Calculated results with some random noise added

When Te on Si's site next to interstitial F in diamond cubic Si (Fd-3m) is calculated with approximate HSE06, the binding energy of the complex for (Te_Si–F_i)⁰ from Te_Si¹⁺ + F_i¹⁻ (energy released on pairing) is 1.36 eV. When F on O's site next to interstitial H in θ-Al2O3 (C2/m) is calculated with approximate HSE06, the binding energy of the complex for (F_O–H_i)²⁻ from F_O¹⁻ + H_i¹⁻ (energy released on pairing) is -0.37 eV. When a substitutional Si dopant complexed with a substitutional Be dopant (SiC–BeC) in diamond (C) is calculated with approximate HSE06, the binding energy of the complex for (Be_C–Si_C)²⁻ from Be_C²⁻ + Si_C⁰ (energy released on pairing) is -1.82 eV. We ran approximate HSE06 on Al on Zr's site next to Si on Zr's site in monoclinic ZrO2 (P21/c) and found that its binding energy of the complex for (Al_Zr–Si_Zr)⁰ from Al_Zr⁰ + Si_Zr⁰ (energy released on pairing) is 0.59 eV.